Machine-learning estimates, not calculations

{"formula": "Pnma PtGe(001) on I-42d CuInS2(110)", "xc": "ML-predicted r2SCAN+rVV10", "remark": "this method failed a lab check: work of separation", "work per unit area to separate the interface into two free surfaces [J/m²]": 1.53}
{"formula": "R-3 CaSnO3(10-14) on Fm-3m AgBr(110)", "xc": "ML-predicted r2SCAN+rVV10", "work per unit area to separate the interface into two free surfaces [J/m²]": 0.97}